Surrogate-model predictions

ML-estimated HSE predicts that Fe on Al's site next to a vacancy of N in wurtzite AlN [P63mc] (remark: shallow levels aren't counted) has a (2+/+) CTL above the VBM of 1.16 eV.
ML-HSE gives the complex formed by a Cu atom occupying a Mo lattice site and a C atom occupying a S lattice site in molybdenite (MoS₂) [P6₃/mmc] (remark: shallow levels aren't counted) a (2−/3−) CTL above the VBM of 1.43 eV.
ML-predicted HSE predicts that the complex formed by a Lu atom occupying a Hf lattice site and an Al atom occupying a Hf lattice site in ferroelectric orthorhombic HfO₂ (remark: shallow levels aren't counted) has a (2+/+) CTL above the VBM of 0.39 eV.
ML-estimated HSE gives the complex formed by a C monovacancy and an Ag atom occupying a C lattice site in 4H-SiC [P6₃mc] (remark: shallow levels aren't counted) a (−/2−) CTL above the VBM of 2.79 eV.
ML-predicted HSE gives the complex formed by interstitial O and a F atom occupying an O lattice site in monoclinic ZrO₂ [P2₁/c] (remark: shallow levels aren't counted) a (2+/+) CTL above the VBM of 0.73 eV.
ML-HSE gives Te on N's site next to a vacancy of Si in beta-Si3N4 [P63/m] (remark: shallow levels aren't counted) a (2+/+) CTL above the VBM of 1.07 eV.
surrogate HSE gives the complex formed by a N atom occupying an O lattice site and a Mo atom occupying a Ga lattice site in beta-Ga₂O₃ [C2/m] (remark: shallow levels aren't counted) a (2+/+) CTL above the VBM of 2.23 eV.
ML-HSE predicts that the complex formed by interstitial Cu and a Re atom occupying a Ga lattice site in GaN (remark: shallow levels aren't counted) has a (+/0) CTL above the VBM of 2.4 eV.
surrogate HSE predicts that the complex formed by an Y atom occupying a Si lattice site and a S atom occupying an O lattice site in low quartz (SiO₂) (remark: shallow levels aren't counted) has a (4+/3+) CTL above the VBM of 0.33 eV.
ML-predicted HSE predicts that the complex formed by interstitial Cr and a Mg atom occupying an Al lattice site in theta-Al₂O₃ (remark: shallow levels aren't counted) has a (+/0) CTL above the VBM of 3.24 eV.
surrogate HSE gives Ag on Si's site next to Te on Si's site in diamond cubic Si [Fd-3m] (remark: shallow levels aren't counted) a (2+/+) CTL above the VBM of 0.03 eV.
ML-HSE gives the complex formed by interstitial Mn and a Zr atom occupying a Ti lattice site in anatase TiO₂ [I4₁/amd] (remark: shallow levels aren't counted) a (3+/2+) CTL above the VBM of 1.95 eV.
ML-HSE predicts that Be on Sn's site next to Sb on Sn's site in rutile SnO2 [P42/mnm] (remark: shallow levels aren't counted) has a (+/0) CTL above the VBM of 0.73 eV.
ML-estimated HSE predicts that Ge on Zn's site next to interstitial vanadium (V, which isn't a vacancy) in wurtzite ZnO [P63mc] (remark: shallow levels aren't counted) has a (4+/3+) CTL above the VBM of 1.23 eV.